Estimates from a network trained on simulations for known or invented materials.

When orthorhombic LaNi2Ga2 (No. 70) is calculated with ML-r2SCAN meta-GGA, the plasmonic quality −ε1/ε2 at 633 nm is 0.21. We ran ML-r2SCAN meta-GGA on Gd2ScCu12Au3 (F-43m) and found that its plasmonic quality −ε1/ε2 at 633 nm is 0.12.